Approximate values from a learned model for real and hypothetical materials (not simulated directly).

We ran ML-r²SCAN on ZrPdGe [P21/m] and found that its Debye temperature θ_D is 387 K.